Learned estimates of DFT results (not first-principles results):

Crystal, Symmetry, Case, Method, Remark, Result
SrYNi2, Pmma, -, ML-DFT (r2SCAN), -, formation energy per atom -0.2 eV atom⁻¹
KAu2S3, Cmcm, "neutral vacant Au site, gold-rich environment", ML-DFT (r2SCAN), -, formation enthalpy 0.9 eV
Mg2HgF6, P42/mnm, -, ML-DFT (r2SCAN), -, high-frequency relative permittivity 2.3
In0.4375Ga0.5625As/In0.4375Al0.5625As on In0.4375Al0.5625As0.5P0.5(001), -, -, ML-HSE06+SOC, this method failed a lab check, VBO (In0.4375Ga0.5625As relative to In0.4375Al0.5625As) 0.3 eV
C14H14CoMo2O4, P-1, -, ML-r2SCAN+rVV10, -, m_e* 11 m₀
CuMg2InS4, I-42m, -, ML-DFT (r2SCAN), -, predicted electronic band gap 1.5 eV
SrBa4O5, C2/m, C on O's site, ML-hybrid DFT (HSE06), further charges may be stable, (0/-) level relative to the valence band maximum 2.8 eV
Ru(0001) on Li3PO4(010) (lithiophosphate structure), -, -, ML-r2SCAN+rVV10, this method failed a lab check, interfacial cleavage energy 0.8 J/m^2
Ti2GeO6, P321, -, ML-r2SCAN+rVV10, -, formation energy per atom -2.9 eV atom⁻¹
SrCa2MoN4, Pbca, -, ML-DFT (r2SCAN), -, predicted electronic band gap 2.8 eV
Ca3Nb2O8, P21/c, -, ML-r2SCAN+rVV10, -, m_e* 2.6 m₀
(110) ordered SrSe0.75S0.25 surface, Pmn21, from the bulk band edges, ML-DFT (r2SCAN), -, E_vac − E_VBM 5.1 eV
Ba2P2Se6, P21/c, "As incorporated on the Se sublattice, at the chemical potential limit most favorable to the defect", ML-r2SCAN+rVV10 with HSE06 band edges, further charges may be stable, defect formation energy E^f for a mid-gap Fermi level 1.1 eV
In0.25Ga0.75As/In0.0625Al0.9375As on InAs(001), -, -, ML-HSE06+SOC, this method failed a lab check, CBO (In0.0625Al0.9375As relative to In0.25Ga0.75As) 0.7 eV
CdO, F-43m, "N incorporated on the O sublattice, at the chemical potential limit most favorable to the defect", ML-r2SCAN with HSE06 band edges, further charges may be stable, defect formation energy E^f for a mid-gap Fermi level 3.1 eV
Sc2Pt2Ga3Si, Cm, -, ML-DFT (r2SCAN), -, formation energy per atom -1.0 eV atom⁻¹
BiOsO4, Pnna, (001) surface, ML-DFT (r2SCAN), -, surface formation energy 0.9 J/m^2
BiFeO3 (11-20) [R3c] on top of SnO2 (101) [P42/mnm], -, -, ML-r2SCAN+rVV10, this method failed a lab check, work of separation (WoS) 2.6 J/m^2
Rb8AgBi5, P-1, "(121) surface, from the bulk band edges", ML-r2SCAN+rVV10, -, E_vac − E_VBM 2.6 eV
Na6OTe2, Fm-3m, -, ML-DFT (r2SCAN), -, high-frequency relative permittivity 4.2
RuNi6Sn, P-6m2, -, ML-DFT (r2SCAN), -, ω_p 3.2 eV
Ca3Co7B2, R-3m, "paired Co-on-B and B-on-Co antisites, charge: 0", ML-DFT (r2SCAN), -, defect formation energy E_form of a closely spaced antisite pair 1.0 eV
La14H10Sb2O4PtS4, P-1, -, ML-r2SCAN+rVV10, -, m_e* 1.8 m₀
CoSi2 (111)/BiOI monolayer junction, -, -, ML-r2SCAN+rVV10, -, unrelaxed work of separation W_sep 0.3 J/m^2
bilayer PAsO4, -, -, ML-r2SCAN+rVV10, this method failed a lab check, reversible work of separation per unit interface area 0.31 J/m^2
non-crystalline Si0.53Ba0.47O0.266N0.843, -, -, ML-r2SCAN with HSE06's shift, a learned potential made the glass; this method failed a lab check, predicted band gap energy by the Tauc method 3.3 eV
Dy2Ge6O2Se7, P-1, -, ML-r2SCAN and HSE06, -, high-frequency relative permittivity 9
(11-21) Hf3Zr3IrBi2 surface, P-62m, -, an ML model of the study of adsorption in HSE06+D4 (starting from r2SCAN+rVV10's structures), -, ΔE_ads of O (HSE06-D4) -3.6 eV
non-crystalline (Al2O3)0.296(SiO2)0.519(Ta2O5)0.185, -, -, ML-DFT (r2SCAN), a learned potential made the glass, ε_s 8
KGa2(N3)N2, Cmc21, (001) surface, ML-DFT (r2SCAN), -, E_vac − E_VBM 3.4 eV
YSnSb, I4/mmm, -, ML-r2SCAN+rVV10, without LO-TO splitting, top zone-centre optical mode 173 cm^-1
non-crystalline Al0.58Si0.22Y0.2O0.962N0.432, -, -, ML-DFT (r2SCAN), a learned potential made the glass, ε_s 11